Values estimated by a neural network for known or invented materials (not first-principles results)

Calculations on Co3Os on amorphous HfSiO4 with ML-DFT (r2SCAN) (remark: a learned potential made the glass; this method failed a lab check) yield an effective work function of 4.54 eV. Calculations on crystalline Hf3TiN4 on top of amorphous Al2O3, with 2 interfacial O atoms per nm² with ML-DFT (r2SCAN) (remark: a learned potential made the glass; this method failed a lab check) yield an effective work function of 3.73 eV. With ML-DFT (r2SCAN), we obtain for Tl3Co on top of amorphous HfO2 (remark: a learned potential made the glass; this method failed a lab check) an effective work function of 3.87 eV. Calculations on crystalline Mo3HfN4 on amorphous ZrO2 with 2 O/nm² between them with ML-DFT (r2SCAN) (remark: a learned potential made the glass; this method failed a lab check) yield an effective work function of 4.18 eV. With ML-DFT (r2SCAN), we obtain for CoTa on top of amorphous HfO2, with 2 interfacial O atoms per nm² (remark: a learned potential made the glass; this method failed a lab check) an effective work function of 4.04 eV. With ML-DFT (r2SCAN), we obtain for Pt3Ba on top of amorphous Al2O3, with 2 interfacial O atoms per nm² (remark: a learned potential made the glass; this method failed a lab check) an effective work function of 4.03 eV. Calculations on MgSc on top of amorphous Al2O3 with ML-DFT (r2SCAN) (remark: a learned potential made the glass; this method failed a lab check) yield an effective work function of 3.39 eV. Calculations on Al3Cu on top of amorphous ZrO2 with ML-DFT (r2SCAN) (remark: a learned potential made the glass; this method failed a lab check) yield an effective work function of 3.62 eV. With ML-DFT (r2SCAN), we obtain for Ni3La on top of amorphous HfO2 (remark: a learned potential made the glass; this method failed a lab check) an effective work function of 3.50 eV. With ML-DFT (r2SCAN), we obtain for ReZr on top of amorphous HfSiO4 (remark: a learned potential made the glass; this method failed a lab check) an effective work function of 3.91 eV. With ML-DFT (r2SCAN), we obtain for WSi on top of amorphous SiO2 (remark: a learned potential made the glass; this method failed a lab check) an effective work function of 4.37 eV. Calculations on CoV on amorphous HfO2 with 7 O/nm² between them with ML-DFT (r2SCAN) (remark: a learned potential made the glass; this method failed a lab check) yield an effective work function of 4.48 eV. With ML-DFT (r2SCAN), we obtain for crystalline Hf3Nb on amorphous Al2O3 (remark: a learned potential made the glass; this method failed a lab check) an effective work function of 3.65 eV. With ML-DFT (r2SCAN), we obtain for Al on top of amorphous SiO2 (remark: a learned potential made the glass; this method failed a lab check) an effective work function of 3.93 eV. Calculations on Bi3Ir on top of amorphous ZrO2 with ML-DFT (r2SCAN) (remark: a learned potential made the glass; this method failed a lab check) yield an effective work function of 4.30 eV. Calculations on Ti3W on top of amorphous HfO2 with ML-DFT (r2SCAN) (remark: a learned potential made the glass; this method failed a lab check) yield an effective work function of 3.58 eV. Calculations on MgSr on top of amorphous ZrO2 with ML-DFT (r2SCAN) (remark: a learned potential made the glass; this method failed a lab check) yield an effective work function of 3.51 eV. Calculations on AlSi3 on amorphous HfO2 with ML-DFT (r2SCAN) (remark: a learned potential made the glass; this method failed a lab check) yield an effective work function of 3.48 eV. Calculations on Os3Mo on top of amorphous ZrO2 with ML-DFT (r2SCAN) (remark: a learned potential made the glass; this method failed a lab check) yield an effective work function of 4.38 eV. Calculations on Sr3Lu on top of amorphous ZrO2 with ML-DFT (r2SCAN) (remark: a learned potential made the glass; this method failed a lab check) yield an effective work function of 3.54 eV. Calculations on crystalline Lu on top of amorphous Al2O3 with ML-DFT (r2SCAN) (remark: a learned potential made the glass; this method failed a lab check) yield an effective work function of 3.32 eV. Calculations on Pd3Cr on amorphous SiO2 with ML-DFT (r2SCAN) (remark: a learned potential made the glass; this method failed a lab check) yield an effective work function of 4.59 eV. Calculations on SbAl on amorphous HfO2 with ML-DFT (r2SCAN) (remark: a learned potential made the glass; this method failed a lab check) yield an effective work function of 3.54 eV. With ML-DFT (r2SCAN), we obtain for AlGa on top of amorphous ZrO2, with 4.5 interfacial O atoms per nm² (remark: a learned potential made the glass; this method failed a lab check) an effective work function of 3.71 eV. Calculations on CuMo on top of amorphous SiO2 with ML-DFT (r2SCAN) (remark: a learned potential made the glass; this method failed a lab check) yield an effective work function of 3.98 eV. Calculations on Ca3Nb on top of amorphous SiO2 with ML-DFT (r2SCAN) (remark: a learned potential made the glass; this method failed a lab check) yield an effective work function of 3.00 eV. Calculations on Bi3Fe on top of amorphous ZrO2 with ML-DFT (r2SCAN) (remark: a learned potential made the glass; this method failed a lab check) yield an effective work function of 4.36 eV. Calculations on TiNb on top of amorphous HfO2 with ML-DFT (r2SCAN) (remark: a learned potential made the glass; this method failed a lab check) yield an effective work function of 3.65 eV. Calculations on crystalline Nb3WC4 on top of amorphous ZrO2 with ML-DFT (r2SCAN) (remark: a learned potential made the glass; this method failed a lab check) yield an effective work function of 4.05 eV. Calculations on Zn3W on top of amorphous ZrO2, with 4.5 interfacial O atoms per nm² with ML-DFT (r2SCAN) (remark: a learned potential made the glass; this method failed a lab check) yield an effective work function of 4.35 eV. With ML-DFT (r2SCAN), we obtain for Y3Ir on top of amorphous ZrO2 (remark: a learned potential made the glass; this method failed a lab check) an effective work function of 3.56 eV. With ML-DFT (r2SCAN), we obtain for crystalline W3AlN4 on top of amorphous HfO2 (remark: a learned potential made the glass; this method failed a lab check) an effective work function of 4.20 eV.